amorphous Si87La7Hf6 oxide
functional: ML-DFT-r2SCAN
remark: a learned potential made the glass
static dielectric constant ε<sub>0</sub>: 5.22

cubic SiGe(110) contacted by tetragonal YSi<sub>2</sub>(001)
functional: ML-r²SCAN+rVV10 with HSE06 band edges
remark: this method failed a lab check
φ<sub>Bn</sub>: 0.69 eV